Values estimated by a neural network for possibly hypothetical materials.

We ran ML-DFT-r2SCAN on Ga2Mg5Rh5 (space group C2/m) and found that its formation energy with spin-orbit coupling is -0.53 eV/atom.